Surrogate-model predictions:

We ran ML-r2SCAN+U on monoclinic ScAl2WO6 (C2/c, no. 15) (at a temperature of 300 K) and found that its median τph (heat carriers) is 28.6 ps.
When orthorhombic aluminum oxyiodide (AlOI) (Pmmn, no. 59) (at a temperature of 300 K) is calculated with ML-r2SCAN+rVV10, the median τph (heat carriers) is 11.6 ps.
We ran ML-r²SCAN on NiAl3As2Se2 (P-4m2) (at 300 K) and found that its median τph (heat carriers) is 23.5 ps.
We ran ML-r2SCAN+U on monoclinic MgSr2TeO6 (P21/c, no. 14) (at a temperature of 300 K) and found that its median τph (heat carriers) is 4.9 ps.
We ran ML-r2SCAN+rVV10 on Cu(PSe3)2 (P-1) (at 300 K) and found that its median τph (heat carriers) is 9.9 ps.
We ran ML-r²SCAN on cubic TcGeF7 (Im-3, no. 204) (at a temperature of 300 K) and found that its median τph (heat carriers) is 3.90 ps.
When Ni2UTeO8 (P21/c) (at 300 K) is calculated with ML-r²SCAN, the median τph (heat carriers) is 14.7 ps.
When monoclinic RaP3 (C2/m, no. 12) (at a temperature of 300 K) is calculated with ML-r²SCAN, the median τph (heat carriers) is 21.7 ps.
We ran ML-r²SCAN on monoclinic Pb2CrSeO8 (P21/c, no. 14) (at a temperature of 300 K) and found that its median τph (heat carriers) is 6.9 ps.
When LiFe3(SeO3)2F6 (P-1) (at 300 K) is calculated with ML-r2SCAN+U, the median τph (heat carriers) is 5.1 ps.
When tetragonal Mg2BaWN4 (I-42m, no. 121) (at a temperature of 300 K) is calculated with ML-r²SCAN, the median τph (heat carriers) is 17.5 ps.
We ran ML-r2SCAN+rVV10 on ZnGa2SSe3 (P1) (at 300 K) and found that its median τph (heat carriers) is 47 ps.